Machine-learning estimates, not calculations

Formula; Theory; Remark; Work of separation W_sep [J m⁻²]
hexagonal LaGa2(10-12)/cubic lanthanum(100) stack; ML-predicted r2SCAN+rVV10; -; 2.45
hexagonal LiPd(10-10)/cubic strontium fluoride (111) stack; ML-predicted r2SCAN+rVV10; this method failed a lab check: work of separation; 0.64